formula & symmetry & case & method & result \\
\hline
La3Mg4Co2Ni2 & Immm & - & ML-DFT (r2SCAN) & predicted energy band gap 0.00 eV \\
gadolinium aluminum lanthanum oxide (Gd$_8$Al$_7$LaO$_{24}$) & #9 & (100) surface plane & ML-DFT (r2SCAN) & ionization potential (IP) 5.56 eV \\
Sc2Ag3BiS6 & C2/m & - & ML-DFT (r2SCAN) & electron effective mass m* 0.75 m0 \\
Ti24S25 & C2 & - & ML-r2SCAN+rVV10, from the Fermi surface & average unscreened plasma frequency 1.30 eV \\